Estimates, from a fitted model

Columns: ML-estimated average atomic volume [Å³]; ML-estimated coefficient of thermal conductivity [W/(m K)]; ML-estimated bulk modulus [GPa]; ML-estimated Debye temperature θ_D [kelvin]; ML-estimated formation enthalpy [eV per atom]
ErCCl2O3F3 17.8 1.27 19.0 193 -1.9
CdAs4H22C10N4O16 10.4 1.52 14.9 261 -0.64
Tl5Cu14S10 18.3 0.61 43.7 185 -0.28
H5Ga5IOF 17.5 1.81 18.2 202 -0.65
FeB5H16N2O14 8.5 1.85 31.0 442 -1.4
Ca3Ge2N2 18.9 12.5 71 388 -0.8
AlFeMo6H38O40 10.0 1.75 28.6 346 -1.3
NaNC4O8 (Cmcm) 12.4 1.73 20.5 316 -1.2
Tl2H2Br2C4O2S 18.3 0.89 14.4 150 -0.40
Ba2ZnPd3O6 15.5 2.44 87 268 -1.7
NaSmN4O12 12.9 1.42 31.3 284 -1.0
GaB6H6C2I6 21 1.86 12.6 161 -0.26
NaAsWO6 12.7 3.36 68 376 -1.9
Dy3Mn3Al2Ge 20 2.48 77 316 -0.51
BaKBS3 26 1.11 24.2 212 -1.5
Mg4Zn2Cu3As5 18.1 1.86 62 299 -0.45
Sr7F16 15.8 12.7 72 380 -4.2
Li2GeTe3O8 13.9 1.42 42.5 309 -1.6
La6CeNb4 29 4.45 48.6 151 0.02
YCoSn 20 2.85 92 312 -0.57
LaPdSn 24 5.1 84 239 -1.0
ZnMoSe4 25 2.57 26.7 194 -0.49
CsVPO4F 15.5 2.24 47.0 338 -2.7
AgSe2 23 5.9 56 186 -0.08